Machine-learning estimates for known or invented materials (not simulated directly):

Q: What does ML-r2SCAN give for HfScTi6Cu3Ni15 in C2, monoclinic?
A: The modulus of rigidity is 71 GPa.

Task: estimate the ML-r2SCAN result for amorphous Si0.67Ta0.33O1.198N0.645 (remark: a learned potential made the glass).
Answer: formation energy per atom -2.16 eV atom⁻¹

Q: What does ML-r2SCAN give for Fe2Mg2Rh in R-3m, rhombohedral?
A: The modulus of rigidity is 55 GPa.

Task: estimate the ML-r2SCAN+rVV10 result for the NiSi2(110)–monolayer MoSi2N4 interface.
Answer: unrelaxed interfacial cleavage energy 0.34 J/m2

Task: estimate the ML-r2SCAN+rVV10 result for Sr4BiSbO in Cmcm.
Answer: effective mass of electrons 0.262 m0

Q: What does ML-HSE06 give for the (100) face of Y3Al3Cr2O12 in Ia-3d, cubic (from the bulk band edges)?
A: The ionization potential (IP) is 6.75 eV.

Task: estimate the ML-HSE06 + SOC result for an InAs1−xSbx (x = 0.0625)/CdxMg1−xSe (x = 0.3125) heterostructure, pseudomorphic on GaSb(001) (remark: this method failed a lab check).
Answer: barrier height for holes going from the first layer to the second layer 1.38 eV

Q: What does ML-r2SCAN+rVV10 with HSE06 band edges give for MgPd(110) (Pm-3m) deposited on Ga2O3(10-11) (R-3c) (remark: this method failed a lab check)?
A: The Schottky barrier to the conduction band is 0.62 eV.